Estimates, from a fitted model

For each compound: ML-estimated elastic constant C44 [GPa]; ML-estimated energy of formation [eV/atom]; ML-estimated thermal conductivity k [W/(m K)]; ML-estimated polycrystalline Young's modulus [GPa]; ML-estimated volume per atom [Å^3]
Re<sub>0.19</sub>Pt<sub>0.81</sub> | 139, -0.05, 38, 324, 14.86
Ba2C3 | 9.6, -0.16, 2.6, 34.1, 23.8
Na<sub>6</sub>Ca<sub>2</sub>MnS<sub>6</sub> | 22.8, -1.55, 2.2, 53, 22.7
K<sub>0.3</sub>Rb<sub>0.7</sub>ZnF<sub>3</sub> | 33.5, -2.86, 3.0, 89, 14.10
KCaF<sub>3</sub> | 20.5, -3.74, 4.4, 70, 16.75
Zn<sub>0.74</sub>Fe<sub>0.18</sub>Mg<sub>0.02</sub>Sr<sub>0.06</sub>Al<sub>1.99</sub>O<sub>4</sub> | 137, -3.06, 6.6, 264, 9.60
Cr<sub>2</sub>LiBiO<sub>8</sub> | 29.8, -1.70, 1.7, 76, 12.80
Zn<sub>0.95</sub>Rh<sub>0.05</sub> | 43.2, -0.13, 51, 115, 14.78
Hf<sub>0.5</sub>Y<sub>0.5</sub>O<sub>1.909</sub> | 94, -3.86, 2.2, 240, 12.84
Sr<sub>3</sub>ErMn<sub>3</sub>ClO<sub>10</sub> | 49.4, -2.75, 1.9, 123, 13.82
Al<sub>50</sub>N<sub>2</sub> (P-4n2, #118) | 34.6, -0.09, 71, 94, 16.68
Cs<sub>2</sub>AgAuBr<sub>6</sub> | 6.9, -1.05, 0.48, 19.7, 34.3
SnBi | 17.5, -0.06, 23, 51, 30.7
Yb<sub>2</sub>V<sub>4</sub>O<sub>13</sub> | 48.0, -2.89, 3.2, 109, 13.36
Mo3Se7 | 18.1, -0.71, 18, 74, 20.7
Ti0.862Nb0.2261Al0.9F0.0119 | 82, -0.43, 15, 191, 16.55